Neither calculated nor measured, every value below is a machine-learned model's estimate of what the named method would find. Some random noise has been added.

Our ML-predicted HSE06 estimate of the pair binding energy for a pair of adjacent defects in ZnTe comprising the La-on-Zn substitution and Cd at a site normally held by Zn (remark: all defects neutral) is about 0.5 eV.
Next is a defect pair in bulk hexagonal BN with Br on the N sublattice next to the Hf interstitial (remark: all defects neutral), where ML-predicted HSE06 puts the binding energy at 2.1 eV.
Based on ML-predicted HSE06, the pair binding energy (energy of the isolated neutral defects minus that of the neutral pair) for one S atom in an interstitial position in the first coordination shell of the Mo_In substitutional defect in zinc-blende InP is estimated at 0.71 eV.
Within ML-predicted HSE06, the pair stabilization energy (energy saved by combining two neutral defects into a neutral complex) for N at an interstitial site paired with a single Ru interstitial at nearest-neighbour distance in Si (Fd-3m) comes to 2.0 eV.
Here the total neutral-cluster binding energy for the dopant-decorated vacancy P2C2V in germanium is given by ML-predicted HSE06 as about 3.4 eV.
[ML-predicted HSE06] The defect-pair binding energy for an extra Ag atom between lattice sites and As occupying one N site side by side in AlN (remark: all defects neutral) is 0.75 eV.
Q: What is the ML-predicted HSE06 neutral complex binding energy for interstitial Pd paired with La on a host lattice site at nearest-neighbour distance in silicon? A: 2.6 eV.
Q: What is the ML-predicted HSE06 full dissociation energy (cost of separating the cluster into a vacancy and individual dopants, all neutral) for the vacancy-centred Ga2ZnV cluster in Si? A: 4.4 eV.
For a system consisting of interstitial O placed at the RhBi-on-Si(001) interface (remark: an idealized interface), the ML-predicted r2SCAN energy of segregation (dopant at the optimal interface site minus dopant in the semiconductor) is about -0.80 eV.
Note on the 1NN complex of an interstitial O atom with Bi at a site normally held by Al in α-Al2O3: binding energy (energy released when two neutral defects form a neutral pair) with ML-predicted HSE06 is 3.7 eV.
